Crystal; Symmetry; Case; Theory; Remark; Result
monoclinic Nd(NO3)(AsO4)·3H2O; P2_1/m; -; ML-r2SCAN+rVV10; 4f levels left out; estimated E_gap 3.75 eV
β-Al0.75Ga1.25O3/β-Al0.75In0.25GaO3 on β-In0.25Ga1.75O3(001); -; -; an ML model of a dielectric-dependent hybrid + spin-orbit coupling; this method failed a lab check; conduction-band offset (β-Al0.75In0.25GaO3 minus β-Al0.75Ga1.25O3) -0.15 eV
film of HgCdTe2(001) [zincblende (100)] on trigonal SiO2(10-11), lattice match 2; -; -; ML-r2SCAN+rVV10; this method failed a lab check; ideal work of separation (W_sep) 1.07 J m-2
orthorhombic Ge2Te2Se; Fdd2; pair of Ge_Te and Te_Ge antisite defects, charge: 0; ML-r2SCAN+rVV10; -; defect formation energy E_form of a closely spaced antisite pair 1.42 eV
ScAlO3; Pnma; (017) surface; ML-DFT-PBEsol; -; ionisation energy 6.80 eV
orthorhombic Fe4Ge3Bi6O21; Cmcm; -; ML-r2SCAN+U; -; hole effective mass mp* 4.0 mₑ
ScPd3 on GaN(10-10); -; -; ML-r2SCAN with HSE06 band edges; this method failed a lab check; electron injection barrier 0.88 eV
monoclinic Rb3Na3Fe3Br8Cl4; P2_1; -; ML-DFT-HSE06; -; estimated E_gap 3.49 eV
CdTe(001)/PtCoO2 interface; -; -; ML-DFT-r2SCAN; -; γ_int -1.32 J m-2
tetragonal SNiO4; I-4m2; -; ML-DFT-HSE06; -; high-frequency dielectric constant 2.93
monoclinic ZrTaO4; C2/m; (20-1) slab; ML-r2SCAN+rVV10; -; ionisation energy 4.12 eV
LaAg2Zn6; P4/mmm; -; ML-DFT-r2SCAN; -; E_f -0.19 eV atom⁻¹
Sn/Si0.65625Ge0.34375 on Si0.6875Ge0.3125(001); -; -; ML-HSE06 + spin-orbit coupling; this method failed a lab check; valence-band offset (Sn minus Si0.65625Ge0.34375) 0.78 eV
orthorhombic KBaPtBi; Ama2; (100) slab, from the bulk band edges; ML-DFT-HSE06; -; ionisation energy 2.15 eV
crystalline W3ZrN4 on amorphous SiO2; -; -; ML-DFT-r2SCAN; "a learned potential made the glass; this method failed a lab check"; effective work function 4.55 eV
Ga6ThTe8; P63/mmc; Ga vacancy; ML-DFT-HSE06; further charges may be stable; acceptor ionization energy (-/0) 0.13 eV